Pd(110)–1L-SnO interface / ML-r2SCAN+rVV10 with HSE06 band edges (remark: this method failed a lab check) / electron barrier: 2.2 eV
Mg5Fe5Sn4BiAs (P4/mmm), (201) surface / ML-RPBE / adsorption energy of N by RPBE: -0.2 eV
Fe(110) on RuB2(210) (ruthenium diboride structure) / ML-r2SCAN+rVV10 (remark: this method failed a lab check) / work of separation: 4.1 J/m²
SrLa2Zn2MoN7 (P41212) / ML-r2SCANh / electronic permittivity: 7.4
RbSi6C6H12I (P21/m) / ML-DFT-r2SCAN / bulk modulus: 16 GPa
TiTc2Al (Fm-3m) / ML-DFT-r2SCAN / predicted band gap: 0.0 eV
Y5Ru2In (I4/mcm) / ML-DFT-r2SCAN / formation energy: -0.4 eV per atom
TiV2Si (P42/mmc), (101) surface / ML-DFT-r2SCAN / work function: 3.9 eV
NdMo6S8 (R-3) / ML-DFT-r2SCAN / plasma frequency: 1.5 eV
a-As14S43Sb15Se28 / an ML model of a learned potential / density: 3.8 g/cm³
KC3H3O3 homobilayer / ML-r2SCAN+rVV10 (remark: this method failed a lab check) / work of separation: 0.22 J/m²
Mn (P4132), dilute Ir solute / ML-DFT-r2SCAN / heat of solution from its element: -1.1 eV
Gd5Nb2O12 (1 0 -1) surface (C2/m), from the bulk band edges / ML-DFT-r2SCAN / ionization potential: 3.3 eV
amorphous B96Ca4 oxide / ML-DFT-r2SCAN (remark: a learned potential made the glass) / static dielectric constant: 4.0
Ra2FeSn6Cl2O12 (C2/c) / ML-DFT-HSE06 / predicted band gap: 1.9 eV
Mn4Pd4Bi (I4/mmm) / ML-DFT-r2SCAN / formation energy: -0.3 eV per atom
Zn3TeSe2 (I-4m2) / ML-DFT-HSE06 / predicted band gap: 2.1 eV
Rb3LiSc4Te8 (P-42m) / ML-r2SCAN+rVV10 / predicted band gap: 1.1 eV
MgZn2S3 (3 3 -1) surface (Cc) / ML-DFT-r2SCAN / surface energy: 0.6 J/m²
MgHgTe2 (P-4m2), Al on Mg's site / an ML model of the study of a defect (r2SCAN+rVV10, against HSE06's band edges, with one trapped carrier's self-interaction removed) (remark: further charges may be stable) / defect's formation energy in mid-gap, under the growth that favours it: -0.1 eV
Nb3Sn on top of β-Ga2O3(001) / ML-r2SCAN with HSE06 band edges (remark: this method failed a lab check) / electron barrier: 0.2 eV
a-Zr0.37Hf0.34Al0.29O1.855 / ML-r2SCAN+rVV10 (remark: a learned potential made the glass) / Young's modulus: 146 GPa
Sc2Ge2TeCl13 (P-1) / ML-DFT-r2SCAN / electronic permittivity by r2SCAN: 3.5
CaPd4Ir2 (Fmmm) / ML-DFT-r2SCAN / bulk modulus: 165 GPa